Surrogate-model predictions

P63/mmc Ti2GaN(10-11) on I41/amd Sn(101) was studied in surrogate r²SCAN+rVV10, where its ideal work of separation equals 2.01 J/m².
Within surrogate r²SCAN+rVV10, R-3m Bi2GeTe4(0001) on R-3m Ca2PI(0001) is found to have an ideal work of separation of 0.17 J/m².